# Output of a DFT surrogate (not calculations)

- Ba3Ga2N4 [Pnna]: ML-r²SCAN (remark: without LO-TO splitting) highest zone-center phonon 625 cm⁻¹
- monoclinic Mn5Ge3 [C2/c], Mn vacancy hopping, path: the easiest: ML-r²SCAN on a learned potential's paths migration barrier 0.96 eV
- Ac2ZnTl [Fm-3m], (100) surface: ML-r²SCAN adsorption energy of HCOO by r2SCAN -3.65 eV
- In in Pt at 550 K: ML-r²SCAN free energy of segregation to grain boundaries -0.18 eV
- cubic Pt3Fe [Pm-3m]: ML-r²SCAN mean linear thermal expansion at 300 K 9.9 ppm/K
- P21/c ZrO2(111) on Pmmn CuTe(001): ML-r²SCAN+rVV10 (remark: this method failed a lab check) work of separation 0.36 J/m²
- trigonal ZnCdPrKS4 [P3m1], S vacancy hopping, ion charge: -2, path: the easiest: ML-r²SCAN on a learned potential's paths migration barrier 0.99 eV
- double-layer AgTiP2S6: ML-r²SCAN+rVV10 (remark: this method failed a lab check) work of separation 0.259 J/m²
- Cmcm CaSO4(010) on P63mc AlN(11-20): ML-r²SCAN+rVV10 (remark: this method failed a lab check) work of separation 0.70 J/m²
- tetragonal ordered Zn0.75Mg0.25Se [I-42m]: ML-HSE formation energy -1.01 eV per atom
- Ni3CoTe8 [P-3m1]: ML-r²SCAN formation energy -0.23 eV per atom
- CdBeTe2 [R3m]: ML-r²SCAN and r²SCAN+rVV10 electronic permittivity 7.37